MgAs2O6 [P-31m], (10-11) surface
functional: ML-r²SCAN
half the trace of the surface stress tensor (tensile positive): 1.20 N/m